Surrogate-model predictions (not simulated directly)

compound & space group & system & functional & ionization potential [eV] \\
\hline
Ag2ZnSiTe2S2 & C2 & (001) surface, from the bulk band edges & ML-HSE06 & 5.64 \\